# Estimates from a network trained on simulations for real and hypothetical materials (not first-principles results)

We ran ML-r²SCAN+rVV10 on amorphous Y53Ta47 oxide (remark: a learned potential made the glass) and found that its mass per unit volume is 6.84 g/cm³.
When non-crystalline NiZr (atomic ratio Ni:Zr = 76:24) is calculated with ML-r2SCAN (remark: a learned potential made the glass), the mass per unit volume is 8.43 g/cm³.